Estimates from a network trained on simulations for known or invented materials:

Task: estimate the ML-r²SCAN result for ZnGa2Se4 (Cmcm).
Answer: electronic part of the relative permittivity at the r²SCAN level 6.91

Q: What does an ML model of the study of adsorption in HSE06 (starting from r2SCAN+rVV10's structures) give for the (001) surface of ZnInGaAsPS (Cm)?
A: The E_ads(O) from HSE06 is 1.26 eV.

Task: estimate the ML-r²SCAN result for Sc5CH4 (I4/mmm, No. 139).
Answer: shear modulus G 63 GPa

Q: What does ML-r2SCAN+rVV10 give for Ti3C2Cl2/monolayer PbI2?
A: The work per unit area to rigidly separate the interface is 0.19 J/m².

Q: What does ML-RPBE give for the intermetallic Pd2Cu2Zn (0 0 1) surface (Immm, No. 71)?
A: The RPBE ΔE_ads(*S) is -0.93 eV.

Task: estimate the ML-r2SCAN+rVV10 result for melt-quenched amorphous Zn0.5Sn0.43Mg0.07O1.43 (remark: a learned potential made the glass).
Answer: gravimetric density 6.05 g cm⁻³

Q: What does ML-r2SCAN+rVV10 give for sodium lead gold sulfide (NaPbAuS2) (P2/c, No. 13)?
A: The heat of formation is -0.68 eV/atom.

Task: estimate the ML-HSE06 + SOC result for the junction between InAsP (62.5% P) and In0.25Ga0.75As0.625Sb0.375 (substrate: AlSb(001)) (remark: this method failed a lab check).
Answer: valence band offset of InAs0.375P0.625 with respect to In0.25Ga0.75As0.625Sb0.375 -0.51 eV

Task: estimate the ML-HSE06 result for Na2Si2O5 (sodium disilicate) (I41, No. 80).
Answer: εs 4.92

Q: What does ML-r2SCAN+rVV10 give for CsK2TaS4 (Pnma) (temperature: 300)?
A: The direction-averaged phonon thermal conductivity of the isotopically pure crystal at 300 K from the Boltzmann transport equation with r2SCAN is 0.35 W/(m K).

Task: estimate the ML-HSE06 + SOC result for the junction between ZnCdSe (18.75% Zn) and AlSb (substrate: AlP0.25Sb0.75(110)) (remark: this method failed a lab check).
Answer: valence band offset of Zn0.1875Cd0.8125Se with respect to AlSb -1.34 eV

Task: estimate the ML-HSE06 result for F8GeTi (R-3, No. 148).
Answer: optical permittivity ε_opt 2.31

Q: What does ML-r2SCAN+rVV10 give for CaY4Bi5 (Immm)?
A: The bulk modulus B is 54 GPa.

Task: estimate the ML-r²SCAN result for a neutral Hf vacancy in HfTiN2 (P4/mmm) (Hf-rich).
Answer: formation energy 2.47 eV

Q: What does ML-r²SCAN give for a single barium impurity atom in Zr (zirconium) (P63/mmc, No. 194)?
A: The enthalpy of solution from the pure element is 2.42 eV.

Q: What does an ML model of a dielectric-dependent hybrid + SOC give for the junction between KSbO3 and K0.5Na0.5TaO3 (substrate: CaZrO3(001)) (remark: this method failed a lab check)?
A: The conduction band offset of K0.5Na0.5TaO3 with respect to KSbO3 is 2.55 eV.